Rough figures, taken from calculations and perturbed at random.

We report the approximate HSE06 + SOC conduction-band offset (In0.6875Ga0.3125As0.1875P0.8125 minus InP) for the InP/In0.6875Ga0.3125As0.1875P0.8125 interface, (001) orientation, at the in-plane lattice constant of InP as 0.1 eV.
Turning to 4H SiC(11-20) deposited on Ga2O3(01-12) [R-3c], the approximate r2SCAN+rVV10 with HSE06 band edges conduction-band offset (SiC minus Ga2O3) amounts to 0.97 eV.
Turning to F solute in Cu at 450 K, the approximate r2SCAN GB segregation free energy amounts to about -0.86 eV.
Method: approximate r2SCAN; property: lowest total energy found for defects 4.54 Å apart minus that of the nearest pair in the -2 charge state; structure: Ba on Hf's site next to Ti on Hf's site in monoclinic HfO2 (P21/c); value: about 0.58 eV.
Within the approximate r2SCAN approximation, the metastable (+/0) charge transition level above the VBM for N substituting for O in cassiterite (SnO2) takes the value about -0.44 eV.
Based on approximate r2SCAN, the highest saddle-point energy for solute jumps for La migration by the vacancy mechanism in Y2O3 (Ia-3, bixbyite, on Y's site, paired with a vacancy of Y, charge -3) is estimated at about 2.4 eV.
In this work, the (0/2−) charge transition level below the CBM for Hf on Al's site next to interstitial N in wurtzite AlN (P63mc) at the approximate HSE06 level is about 1.4 eV.
Based on approximate r2SCAN, the energy with respect to the main interfacial site when replacing germanium in the first atomic layer of Si0.5Ge0.5 for the Si0.5Ge0.5/Si(001) heterojunction with Be on an interfacial Ge or Si site (areal density 1.69 × 10¹⁴ cm⁻²) (remark: the alloy is an ordered stand-in) is estimated at 0.2 eV.
With the approximate r2SCAN with HSE06 band edges functional, the hole Schottky barrier for VN on a Si(100) substrate (remark: this method failed its lab check) works out to about 0.6 eV.
In approximate HSE06 + SOC, the valence-band offset (InSb minus InAs0.125Sb0.875) associated with InSb/InAs0.125Sb0.875 on InAs0.25Sb0.75(001) (remark: a layer has next to no gap) is 0.0 eV.
Note that the approximate HSE06 partition energy in AlN relative to GaN for the Mg-for-Al or Mg-for-Ga substitution at the heterointerface of AlN on (0001)-oriented GaN (areal density 2.85 × 10¹⁴ cm⁻²) is about 0.0 eV.
